| crystal | symmetry | case | theory | remark | result |
|---|---|---|---|---|---|
| TaP (103) (I41md)/ZrO2 (101) (P42/nmc) interface | - | - | ML-r2SCAN+rVV10 with HSE06 band edges | this method failed a lab check | electron barrier 1.82 eV |
| Cu2HfTe2Se | C2/m | substitutional vanadium impurity at the Hf site | ML-HSE06 | further charges may be stable | transition level above valence band (0/-1) 0.03 eV |
| CaLa3Ni14 | R3m | - | ML-r2SCAN | - | shear modulus 50 GPa |
| ZnSnS2 | P63mc | Sn and Zn on each other's sites, charge: 0 | ML-r2SCAN+rVV10 | - | energy to exchange two nearby atoms 1.15 eV |